Surrogate-model predictions

When Cu3Au-type PaIr3(111) on top of trigonal BaMg2Bi2(0001) is calculated with ML-r2SCAN+rVV10 (remark: this method failed a lab check: work of separation), the work of separation W_sep is 2.18 J m-2.
When Cmcm Zr3AlN(021) on Fm-3m Co(100) is calculated with ML-r2SCAN+rVV10, the work of separation W_sep is 4.22 J m-2.
When orthorhombic Zr2Se(010) on top of cubic DyH2(111) is calculated with ML-r2SCAN+rVV10, the work of separation W_sep is 1.76 J m-2.
When zinc-blende BeTe(100) on top of monoclinic Cu2SnS3(010) is calculated with ML-r2SCAN+rVV10, the work of separation W_sep is 1.04 J m-2.